## In2SiBi3 in P21/m
ML-r2SCAN+rVV10 results
interband ε2 (3 eV): 12.9

## NiNb2S5 in No. 12
ML-r²SCAN results
interband ε2 (3 eV): 8.4

## ThRhGe3 in I4mm
ML-r²SCAN results
interband ε2 (3 eV): 17.6

## SrYCu4MoIr2 in P63/mmc
ML-r²SCAN results
interband ε2 (3 eV): 14.6

## SmAg2Ge2 in I4/mmm
ML-r²SCAN results
interband ε2 (3 eV): 13.0

## TaTi2Zr in No. 123
ML-r²SCAN results
interband ε2 (3 eV): 15.7

## BiZr2RhSc4 in No. 166
ML-r²SCAN results
interband ε2 (3 eV): 14.5

## Cu2SnTe4 in I-42m
ML-r2SCAN+rVV10 results
interband ε2 (3 eV): 6.58

## BiAu2Sb3 in No. 148
ML-r²SCAN results
interband ε2 (3 eV): 15.3

## TiAg3F6 in No. 58
ML-r²SCAN results
interband ε2 (3 eV): 0.643

## Ti4Mo2V2W in P-1
ML-r²SCAN results
interband ε2 (3 eV): 19.9

## Hf4AlC3 in P63/mmc
ML-r²SCAN results
interband ε2 (3 eV): 12.9

## Sc2Pd6Pt in Fmmm
ML-r²SCAN results
interband ε2 (3 eV): 15.9

## Nb13Sn3Mo2RhN4 in P-62m
ML-r²SCAN results
interband ε2 (3 eV): 19.3

## ZnNiZrSc in No. 216
ML-r²SCAN results
interband ε2 (3 eV): 13.5

## ZrMn6Si6 in P6/mmm
ML-r²SCAN results
interband ε2 (3 eV): 15.0